Properties predicted by machine learning for real and hypothetical materials (not calculations)

cubic VMnRuGe in F-43m, #216 | ML-r²SCAN, from the Fermi surface | average plasma frequency: 1.47 eV
monoclinic Sc6Ge2SeS3 in C2/m, #12 | ML-r2SCAN meta-GGA | intrinsic resistivity at 300 K: 24.0 μΩ·cm
Rh3Ni in contact with a-ZrO2 | ML-r2SCAN meta-GGA (remark: a learned potential made the glass; this method failed a lab check) | Φ_m,eff: 4.71 eV
amorphous Y–Si–Sr–O (16.3 at.% Y, 15.9 at.% Si, 5.7 at.% Sr and 62 at.% O) | ML-HSE06 hybrid DFT (remark: a learned potential made the glass) | estimated electronic band gap taking tail states into account: 5.49 eV
ZnSe0.625Te0.375/AlAs0.4375Sb0.5625 on InP(001) | ML-HSE06 with spin–orbit coupling (remark: this method failed a lab check) | valence band discontinuity ΔE_v (positive if higher in ZnSe0.625Te0.375): -0.55 eV
NbH2/3C-SiC(110) stack | ML-r2SCAN meta-GGA | interface energy E_int: 1.87 J/m2
cubic Sn6HfO8 in F-43m, #216 | ML-HSE06 with spin-orbit coupling where it matters, over all directions | electron band mass: 0.53 m_e
orthorhombic YScO3 in Ibca, #73 | ML-r2SCAN meta-GGA | mean linear CTE at room temperature: 7.4 10⁻⁶/K
amorphous Ba26As18Se56 | ML-r²SCAN with HSE06's shift (remark: a learned potential made the glass; this method failed a lab check) | estimated Tauc optical gap: 2.07 eV
Ag2ZnGeS4 in Pmn21, Sb on Ge's site | ML-HSE06 hybrid DFT (remark: further charges may be stable) | (−/0) level relative to the valence band maximum: 1.41 eV
amorphous Zr–Ga–Nb–O (27.6 at.% Zr, 4 at.% Ga, 2 at.% Nb and 66.3 at.% O) | ML-r2SCAN meta-GGA (remark: a learned potential made the glass) | static relative permittivity: 22.7
tetragonal K3Rb8TlZn4Br20 in I4/mcm, #140 | ML-r²SCAN+rVV10 | estimated band gap: 4.01 eV
CeSb2 in Cmce, neutral Ce vacancy, Ce-rich | ML-r²SCAN+rVV10 | defect formation energy: 4.83 eV
orthorhombic Sc4O4Te3 in Amm2, #38 | ML-r²SCAN+U | intraband plasma frequency: 3.84 eV
tetragonal La2ThBaC in P4/mmm, #123 | ML-DFT (PBEsol) | bulk modulus: 38.5 GPa
Nb3Pt/GaN(0001) stack | ML-r²SCAN with HSE06 band edges (remark: this method failed a lab check) | Schottky barrier height for electrons: 0.62 eV
HfV in contact with a-SiO2 | ML-r2SCAN meta-GGA (remark: a learned potential made the glass) | unrelaxed W_ad: 3.03 J/m2
SrTiO3/SrxCa1−xSnO3 (x = 0.5) (substrate: Sr0.5Ca0.5SnO3(001)) | an ML model of a dielectric-dependent hybrid with spin–orbit coupling (remark: this method failed a lab check) | valence band discontinuity ΔE_v (positive if higher in SrTiO3): 1.06 eV
cubic Ca3La2Ge3O12 (110) in Ia-3d, #230 | ML-r2SCAN meta-GGA | E_vac − E_VBM: 5.03 eV
BaGa4O7 in Pmn21, Fe on Ga's site, in the growth that favours it most | ML-r²SCAN with HSE06 band edges (remark: further charges may be stable) | formation energy with the Fermi level at midgap: 0.33 eV
orthorhombic AgTiRuO6 (010) in Pna21, #33 | ML-r2SCAN meta-GGA | WF: 6.60 eV
monoclinic V3Mo2Mn in Cm, #8 | ML-r2SCAN meta-GGA | intraband plasma frequency: 4.26 eV
TiRh3/Si(111) stack | ML-r²SCAN with HSE06 band edges (remark: this method failed a lab check) | Schottky barrier height for electrons: 0.62 eV
amorphous GeAsSeS (atomic ratio Ge:As:Se:S = 32:33:19:16) | ML-r²SCAN+D3 (remark: a learned potential made the glass) | estimated electronic band gap ignoring tail states: 1.41 eV